Output of a DFT surrogate for possibly hypothetical materials

Calculations on TlSc(CO₃)₂ (space group No. 148) with ML-DFT (r2SCAN) yield a cohesive energy with spin-orbit coupling of 5.78 eV/atom.